These calculated values have been blurred a little, so none is exact.

Based on approximate HSE06 + spin-orbit coupling, the band offset CBM(second layer) − CBM(first layer) for the junction between Al<sub>0.5625</sub>Ga<sub>0.4375</sub>As<sub>0.8125</sub>P<sub>0.1875</sub> and GaAs, pseudomorphic on GaAs(001) is estimated at 0.0 eV.
Within the approximate r2SCAN+rVV10 approximation, the unrelaxed work of separation W<sub>sep</sub> for monolayer Bi2Se3 on Ru(11-20) (remark: the sheet didn't stay whole) takes the value about 4.58 J/m².
The approximate r²SCAN prediction for the relative solute energy in bulk Si<sub>0.5</sub>Ge<sub>0.5</sub> (solute in bulk Si taken as zero) of Na as an interstitial at the interface of Si0.5Ge0.5 on Si(110) (1.19×10¹⁴ per cm²) (remark: the alloy is an ordered stand-in) is -0.13 eV.
When a N–N defect pair (N<sub>O</sub>–N<sub>O</sub>) in bixbyite Y<sub>2</sub>O<sub>3</sub> is treated with approximate HSE06, the (1+/2−) CTL below the CBM is about 2.23 eV.
The value we adopt for the approximate r²SCAN metastable (5+/4+) CTL above the VBM of N on O's site next to Zr on La's site in hexagonal La2O3 (P-3m1) (remark: the host may rearrange around N_O–Zr_La(+5); N_O–Zr_La(+5) may not be converged) is about 0.8 eV.
[approximate r²SCAN] The segregation energy normalized by the number of defects for a Σ13(510) grain boundary in Mo with C in hole 1 is -2.8 eV.
Checked the approximate r2SCAN+rVV10 unrelaxed work of separation W<sub>sep</sub> for ML ZrSe<sub>3</sub> in contact with Ru(0001) (remark: the sheet didn't stay whole) and got 2.25 J/m².
Entry for a Sn–Sn defect pair (Sn<sub>C</sub>–Sn<sub>C</sub>) in diamond (C) (remark: Sn_C–Sn_C(0) may not be converged): approximate HSE06 metastable (0/1−) CTL below the CBM = 0.7 eV.
